These calculated values have been blurred a little, so none is exact

SiC, H_int, q = +1, 3C | approximate r2SCAN | activation energy for migration (in all three dimensions) 0.09 eV
ZrSiO4 [I41/amd], C hopping via vacancies, zircon-type, on O's site, paired with a vacancy of O, charge -2 | approximate HSE06 | kinetic barrier to long-range diffusion (in all three dimensions) 4.13 eV
Al2O3 [R-3c], -2 state of vacancy-assisted Ge on Al sites (with V_Al), corundum | approximate r2SCAN | migration enthalpy (within the (0 0 1) plane) 2.47 eV
YF3 [Pnma], +5 state of P on interstitial sites, orthorhombic | approximate r2SCAN (remark: 1 of the search's elastic bands or relaxations gave no result, which could hide a lower path) | energy barrier for diffusion (excluding formation) (along [0 1 0]) 2.46 eV
SnO2 [P42/mnm], interstitial Ta in charge state +5, rutile | approximate r2SCAN (remark: r2SCAN's barrier changed by -0.42 eV from the smaller supercell to the larger, so it may not be converged in the cell's size; The lowest form's or the saddle's largest moves, in the smaller cell and then in HSE06, add up to over 0.8 Å, so HSE06's value is less sure) | hopping barrier for long-range diffusion (along [1 0 0]) 0.99 eV
La2O3 [P-3m1], Al on La moving with a neighbouring V_La with charge -3, hexagonal | approximate r2SCAN (remark: The lowest form's or the saddle's largest moves, in the smaller cell and then in HSE06, add up to over 0.8 Å, so HSE06's value is less sure) | migration enthalpy (within the (0 0 1) plane) 1.07 eV
HfZrO4 [Pc], +1 state of H interstitial, ordered ferroelectric | approximate r2SCAN | migration enthalpy (within the (0 1 0) plane) 0.62 eV
GaSb [F-43m], P migration by the interstitial mechanism, zinc-blende, charge +1 | approximate HSE06 | activation energy for migration (in all three dimensions) 0.47 eV
wurtzite ZnO, interstitial Ta [+5] | approximate r2SCAN (remark: In r2SCAN a form with the displaced host atom further from the guest, or the host further rearranged, lies up to 0.8 eV below the lowest compact form) | diffusion barrier (within the (0 0 1) plane) 1.25 eV
In2O3 [Ia-3], migration of interstitial Br, bixbyite, charge +1 | approximate r2SCAN | energy barrier for diffusion (excluding formation) (in all three dimensions) 1.06 eV
wurtzite AlN, Si_Al + V_Al complex with charge -2 | approximate r2SCAN | migration barrier (within the (0 0 1) plane) 3.23 eV
wurtzite GaN, Hf_Ga–V_Ga pair carrying total charge -2 | approximate r2SCAN | activation energy for migration (within the (0 0 1) plane) 2.36 eV
YOF, W_i in the +2 charge state, rhombohedral | approximate HSE06 (remark: In r2SCAN the search met a form with two or more host atoms on other elements' sites, 3.1 eV under the path's top) | diffusion barrier (within the (0 0 1) plane) 4.58 eV
W [Im-3m], Ru migration by the vacancy mechanism, bcc, on W's site, paired with a vacancy of W | approximate r2SCAN | rate-limiting migration barrier (in all three dimensions) 1.65 eV
Si2N2O, W interstitial in charge state +2, orthorhombic, unpaired electrons: 2 | approximate HSE06 (remark: If the spin changes on the way, to 4 unpaired electrons, the barrier in r2SCAN could be as low as 0.76 eV; If the spin changes on the way, to 4 unpaired electrons, the barrier in HSE06 could be as low as 0.77 eV) | migration barrier (along [0 0 1]) 0.75 eV